| compound | symmetry | case | functional | result |
|---|---|---|---|---|
| Cu2In3Ge | P-4m2 | (113) surface | ML-r2SCAN | work function φ 4.27 eV |
| LuSi in contact with AlGaN2 (000-1) | - | - | ML-r2SCAN | interface energy E_int 0.22 J m⁻² |